NbZrGa in P-62m; ML-r2SCAN; net magnetic moment μ 0.001 μB/atom
GaRb$_{2}$F$_{5}$ in P4/mmm; ML-r2SCAN + SOC; SOC-induced conduction-band spin splitting 0.0 meV
Sb(0001) on layered boron nitride-structured BN(0001); ML-r2SCAN+rVV10 (remark: this method failed a lab check); θ$_{c}$ 101 deg
Ta$_{2}$MgSrO$_{7}$ in P$\bar{1}$; ML-r2SCAN; energy separation between the two highest valence bands 0.007 eV
monoclinic Te$_{2}$O$_{5}$(100) covered by trigonal CaCd$_{2}$Sb$_{2}$(0001); ML-r2SCAN+rVV10; interface dipole -2.30 eV
Ga$_{2}$Pd$_{5}$Th in I4/mmm; ML-r2SCAN; ε″ (interband, 0.5 eV) 35.3
Ti$_{2}$FeNi$_{9}$Ge$_{6}$Ru$_{3}$ in P6$_{3}$mc; ML-r2SCAN; hyperbolic window width 0.000 eV
CaSi$_{5}$ in Immm; ML-r2SCAN; θ$_{Debye}$ 539 K